| Formula | Space group | Method | Remark | Result |
|---|---|---|---|---|
| Mg$_{4}$Sc$_{5}$Ti$_{3}$S$_{16}$ | #166 | ML-r²SCAN | without LO-TO splitting | highest-frequency Γ mode without LO–TO splitting 392 cm⁻¹ |
| Ca2RuO5 | P-1 | ML-r²SCAN | - | high-frequency dielectric constant 5.7 |